Learned estimates of DFT results for possibly hypothetical materials (not simulated directly):

| Crystal | Method | Remark | Work of adhesion [J m⁻²] |
|---|---|---|---|
| two-layer Pb<sub>3</sub>As<sub>2</sub>Te<sub>6</sub> | ML-r2SCAN+rVV10 | this method failed a lab check | 0.349 |
| two-layer Sb<sub>2</sub>Te<sub>2</sub>O | ML-r2SCAN+rVV10 | this method failed a lab check | 0.322 |